Machine-learning estimates, not calculations

| Compound | Method | Remark | Work of separation [J/m²] |
|---|---|---|---|
| P63/mcm Zr5Si3(0001) on I4122 CdAs2(100) | estimated r2SCAN+rVV10 | this method failed a lab check: work of separation | 2.57 |
| P-3m1 Li2CeN2(0001) on Pnma CaTiO3(100) | estimated r2SCAN+rVV10 | - | 0.97 |
| Fd-3m LaRh2(111) on P42/mnm MgH2(101) | estimated r2SCAN+rVV10 | this method failed a lab check: work of separation | 1.79 |
| orthorhombic CaTi2O4(010)/cubic YZn(110) | estimated r2SCAN+rVV10 | - | 2.11 |